Surrogate-model predictions

tetragonal CoPt(100) on top of orthorhombic CsCuO(110); surrogate r2SCAN+rVV10 (remark: this method failed a lab check: work of separation); interface separation energy: 0.62 J/m^2
cubic ScS(100) on top of cubic LaN(100); surrogate r2SCAN+rVV10 (remark: this method failed a lab check: work of separation); interface separation energy: 2.33 J/m^2
P4/nmm LiOH(001) on Fm-3m CaS(100); surrogate r2SCAN+rVV10; interface separation energy: 0.44 J/m^2
monoclinic NbAs2(10-1) on top of hexagonal CuI(10-10); surrogate r2SCAN+rVV10 (remark: this method failed a lab check: work of separation); interface separation energy: 0.57 J/m^2
B-terminated Ta2B(001) (CuAl2 type) covered by AgMg(110); surrogate r2SCAN+rVV10 (remark: this method has passed no lab check, and failed one on pairs that react); work of interfacial separation per unit area: 2.62 J/m^2
hexagonal Mg(10-10) on top of orthorhombic HfSi(110); surrogate r2SCAN+rVV10; interface separation energy: 1.79 J/m^2
LaPO4(001) (monazite type) covered by RuAl(110); surrogate r2SCAN+rVV10 (remark: this method failed a lab check: a work of adhesion's change between two substrates); work of interfacial separation per unit area: 0.92 J/m^2
tetragonal ThOS(001) on top of rhombohedral CaMgC2O6(21-34); surrogate r2SCAN+rVV10; interface separation energy: 0.66 J/m^2